Neither calculated nor measured, every value below is a machine-learned model's estimate of what the named method would find. Some random noise has been added.

In this work, the neutral-state binding energy for the nearest-neighbour configuration of the Cl_i defect and one Be atom in place of a host Ga atom in GaP at the ML-HSE06 level is about 1.1 eV.
ML-HSE06 predicts the defect-pair binding energy (all species neutral, positive for attraction) for H at a site normally held by C adjacent to interstitial S in 3C-SiC to be 6.5 eV.
In the ML-r2SCAN+rVV10 description of Al(111) deposited over Mn at 6.3 atoms per nm² on TiSi-ended Ti5Si3(0001) (Mn5Si3 structure) (remark: this method has passed no lab check, and failed one on pairs that react), the relaxed separation work is 3.4 J/m2.
The defect-defect binding energy for the Mn_W substitutional defect in the first coordination shell of an empty W lattice site in bulk 2H-WSe2 (remark: all defects neutral), according to ML-HSE06, is 0.32 eV.
Density functional theory with ML-HSE06 puts the binding energy (energy released when two neutral defects form a neutral pair) for a pair of adjacent defects in Y2O3 comprising one Au atom in an interstitial position and interstitial Fe at 3.8 eV.
